Machine-learning estimates, not calculations

Crystal, Theory, Remark, Result
ZnAl2O4 (111) [Fd-3m] on a Cu2CdSnS4 (103) [I-42m] substrate, surrogate r²SCAN+rVV10, -, work per unit area to separate the interface into two free surfaces 1.9 J/m2
YSi (010) [Cmcm] on a LaAsTe (001) [Pnma] substrate, surrogate r²SCAN+rVV10, this method failed a lab check: work of separation, work per unit area to separate the interface into two free surfaces 1.43 J/m2
P63mc MoN(11-20) on Pm-3m NdHg(110), surrogate r²SCAN+rVV10, -, work per unit area to separate the interface into two free surfaces 2.99 J/m2
I41md NbP(001) on Cmcm Pd3Te2(110), surrogate r²SCAN+rVV10, -, work per unit area to separate the interface into two free surfaces 3.56 J/m2
Hf5Te4 (100) [I4/m] on a TmAu (100) [Pm-3m] substrate, surrogate r²SCAN+rVV10, -, work per unit area to separate the interface into two free surfaces 1.58 J/m2
Al(001) on BaWO4(101) (scheelite structure), surrogate r²SCAN+rVV10, this method failed a lab check: a work of adhesion's change between two substrates, reversible work per unit area to separate the interface into two free surfaces 0.57 J/m2
CuPd (110) on top of GeO2 (0001) (quartz type), surrogate r²SCAN+rVV10, this method failed a lab check: a work of adhesion's change between two substrates, reversible work per unit area to separate the interface into two free surfaces 0.56 J/m2
NiS (11-20) [R3m] on a TbMg (100) [Pm-3m] substrate, surrogate r²SCAN+rVV10, -, work per unit area to separate the interface into two free surfaces 3.79 J/m2